{"formula": "Ta5WMn4", "sg": "P4/mmm", "case": "Mn migration by the vacancy mechanism, path: the easiest", "xc": "ML-r2SCAN on a learned potential's paths", "activation barrier for hopping [eV]": 2.13}
{"formula": "GeNbSn6Ti3", "sg": "I4/m, no. 87", "case": "Sn vacancy migration, path: the easiest", "xc": "ML-r2SCAN on a learned potential's paths", "activation barrier for hopping [eV]": 0.56}
{"formula": "CaF2 (calcium difluoride)", "sg": "I4_1/amd, no. 141", "case": "F vacancy migration, ion charge: -1, path: the easiest", "xc": "ML-r2SCAN on a learned potential's paths", "activation barrier for hopping [eV]": 0.13}
{"formula": "Br2IrO3Zn2", "sg": "Pccn, no. 56", "case": "diffusion of interstitial Zn, ion charge: 2, path: the easiest", "xc": "ML-HSE06 on a learned potential's paths", "activation barrier for hopping [eV]": 0.57}
{"formula": "CaSnO3 (calcium metastannate)", "sg": "Pm-3m, no. 221", "case": "Ca vacancy migration, ion charge: 2, path: the easiest", "xc": "ML-r2SCAN on a learned potential's paths", "activation barrier for hopping [eV]": 2.11}
{"formula": "CuRh2", "sg": "I4/mcm, no. 140", "case": "diffusion of interstitial Rh, path: the easiest", "xc": "ML-r2SCAN on a learned potential's paths", "activation barrier for hopping [eV]": 0.41}
{"formula": "GaNOSn", "sg": "Pca2_1, no. 29", "case": "O vacancy migration, ion charge: -2, path: the easiest", "xc": "ML-r2SCAN on a learned potential's paths", "activation barrier for hopping [eV]": 1.32}
{"formula": "Ga3Ta", "sg": "P6/mmm, no. 191", "case": "Ga vacancy migration, path: the easiest", "xc": "ML-r2SCAN on a learned potential's paths", "activation barrier for hopping [eV]": 0.58}
{"formula": "AsGeW", "sg": "C2/m, no. 12", "case": "diffusion of interstitial W, path: the easiest", "xc": "ML-r2SCAN on a learned potential's paths", "activation barrier for hopping [eV]": 1.19}
{"formula": "Ba2K3NpSe6", "sg": "C2/m, no. 12", "case": "Ba vacancy migration, ion charge: 2, path: the easiest", "xc": "ML-r2SCAN+rVV10 on a learned potential's paths", "activation barrier for hopping [eV]": 1.31}
{"formula": "K2Se3Sn", "sg": "Cc, no. 9", "case": "diffusion of interstitial K, ion charge: 1, path: the easiest", "xc": "ML-HSE06 on a learned potential's paths", "activation barrier for hopping [eV]": 0.19}
{"formula": "Zr4Ru", "sg": "I4/m", "case": "Ru migration by the vacancy mechanism, path: the easiest", "xc": "ML-r2SCAN on a learned potential's paths", "activation barrier for hopping [eV]": 2.49}
{"formula": "La5Nb2O12", "sg": "C2/m, no. 12", "case": "La vacancy migration, ion charge: 3, path: the easiest", "xc": "ML-HSE06 on a learned potential's paths", "activation barrier for hopping [eV]": 2.52}
{"formula": "SrO2 (strontium dioxide)", "sg": "I4/mmm, no. 139", "case": "Sr vacancy migration, ion charge: 2, path: the easiest", "xc": "ML-HSE06 on a learned potential's paths", "activation barrier for hopping [eV]": 1.17}
{"formula": "CN2S2Sm2", "sg": "P-3m1, no. 164", "case": "S vacancy migration, ion charge: -2, path: the easiest", "xc": "ML-r2SCAN on a learned potential's paths", "activation barrier for hopping [eV]": 1.07}
{"formula": "alpha-cadmium(II) chromate", "case": "Cd vacancy migration, ion charge: 2, path: the easiest", "xc": "ML-r2SCAN on a learned potential's paths", "activation barrier for hopping [eV]": 1.26}
{"formula": "BaAl2O4 (barium aluminum oxide)", "sg": "Fd-3m, no. 227", "case": "Ba vacancy migration, ion charge: 2, path: the easiest", "xc": "ML-HSE06 on a learned potential's paths", "activation barrier for hopping [eV]": 0.79}
{"formula": "ZnSe (zinc monoselenide)", "sg": "P6_3mc, no. 186", "case": "Zn vacancy migration, ion charge: 2, path: the easiest", "xc": "ML-r2SCAN+rVV10 on a learned potential's paths", "activation barrier for hopping [eV]": 1.15}
{"formula": "CaIn3Pd", "sg": "Pnma, no. 62", "case": "In vacancy migration, path: the easiest", "xc": "ML-r2SCAN on a learned potential's paths", "activation barrier for hopping [eV]": 0.51}
{"formula": "O8TeZr3", "sg": "P1, no. 1", "case": "O vacancy migration, ion charge: -2, path: the easiest", "xc": "ML-r2SCAN on a learned potential's paths", "activation barrier for hopping [eV]": 0.73}
{"formula": "Ge2O7Pm2", "sg": "Fd-3m, no. 227", "case": "Pm vacancy migration, ion charge: 3, path: the easiest", "xc": "ML-HSE06 on a learned potential's paths", "activation barrier for hopping [eV]": 2.92}
{"formula": "CuK2Mg9Sb7", "sg": "I4_1/acd, no. 142", "case": "Mg vacancy migration, ion charge: 2, path: the easiest", "xc": "ML-HSE06 on a learned potential's paths", "activation barrier for hopping [eV]": 0.67}
{"formula": "Fe3NiZr2", "sg": "R-3m, no. 166", "case": "Fe vacancy migration, path: the easiest", "xc": "ML-r2SCAN on a learned potential's paths", "activation barrier for hopping [eV]": 1.13}
{"formula": "CrS2 (chromium disulfide)", "sg": "P6_3/mmc, no. 194", "case": "S vacancy migration, ion charge: -2, path: the easiest", "xc": "ML-r2SCAN+rVV10 on a learned potential's paths", "activation barrier for hopping [eV]": 1.28}